Approximate values from a learned model for possibly hypothetical materials.

crystal; method; remark; electron barrier [eV]
NbCr2–SiGe (100) interface; ML-r2SCAN with HSE06 band edges; this method failed a lab check; 0.6
ScPd3–Si (111) interface; ML-r2SCAN with HSE06 band edges; this method failed a lab check; 0.6
V2Ga5–CdTe (001) interface; ML-r2SCAN with HSE06 band edges; this method failed a lab check; 0.4
Hf2Si–In2AsP (001) interface; ML-r2SCAN with HSE06 band edges; this method failed a lab check; 0.0
NbPt2–β-Ga2O3 (001) interface; ML-r2SCAN with HSE06 band edges; this method failed a lab check; 0.4
TiCu2Al on 3C-SiC(110); ML-r2SCAN with HSE06 band edges; this method failed a lab check; 0.5
Pt3Zn–H-terminated diamond (100) interface; ML-r2SCAN with HSE06 band edges; this method failed a lab check; 4.9
TaSn2–N-terminated diamond (100) interface; ML-r2SCAN with HSE06 band edges; this method failed a lab check; 3.4